## Rb6ScP4RhO16 in Cm
ML-HSE06 results
optical dielectric constant: 2.7